Surrogate-model predictions

Formula  Space group  Case  Functional  Remark  Result
monoclinic HfO₂  -  O-site Si complexed with Hf-site Be  surrogate HSE06 hybrid DFT  shallow levels aren't counted  transition level above valence band (-2/-3) 4.19 eV
corundum (Al₂O₃)  -  Co in an interstitial position complexed with Al-site Ge  ML-HSE06 hybrid DFT  -  binding energy (positive if they attract) (Ge_Al(-1) + Co_i(+1) → Ge_Al–Co_i(0)) 1.26 eV
monoclinic ZrO2  P21/c  Ba on Zr's site next to interstitial Co  estimated HSE06 hybrid DFT  shallow levels aren't counted  transition level above valence band (-2/-3) 5.11 eV
bixbyite In₂O₃  -  O self-interstitial complexed with O-site F  ML-HSE06 hybrid DFT  shallow levels aren't counted  transition level above valence band (+1/-1) 1.63 eV
4H-SiC  -  Si-site Zn complexed with Si-site B  ML-estimated HSE06 hybrid DFT  -  binding energy (positive if they attract) (B_Si(-1) + Zn_Si(-2) → B_Si–Zn_Si(-3)) -0.86 eV
ordered Hf₀.₅Zr₀.₅O₂  Pc  Hf-site Zn complexed with Hf-site Sr, an ordered alloy  surrogate HSE06 hybrid DFT  -  binding energy (positive if they attract) (Sr_Hf(-2) + Zn_Hf(-2) → Sr_Hf–Zn_Hf(-4)) -0.34 eV
β-Ga₂O₃  C2/m  Mn in an interstitial position complexed with Ga-site In  surrogate HSE06 hybrid DFT  shallow levels aren't counted  transition level below conduction band (+2/+1) 1.59 eV
GeO₂  P4₂/mnm  interstitial La (Laᵢ) diffusion, rutile, triply positive  ML-r2SCAN meta-GGA  -  migration barrier 1.83 eV
diamond cubic Si  -  H in an interstitial position complexed with Fe in an interstitial position  surrogate HSE06 hybrid DFT  shallow levels aren't counted  transition level above valence band (+1/0) 0.05 eV
α-quartz SiO₂  -  Fe in an interstitial position complexed with Si-site K  estimated HSE06 hybrid DFT  shallow levels aren't counted  transition level above valence band (-2/-3) 6.77 eV
w-AlN  -  Al-site P complexed with Al-site Ge  ML-predicted HSE06 hybrid DFT  shallow levels aren't counted  transition level above valence band (+3/+1) 3.2 eV
wurtzite GaN  P63mc  Ta on Ga's site next to interstitial O  ML-estimated HSE06 hybrid DFT  -  binding energy (positive if they attract) (between neutral defects) 2.84 eV